Estimates, from a fitted model

Moreover, barium zinc selenide (BaZnSe2) has an ML-estimated volume per atom of 27.5 Å³.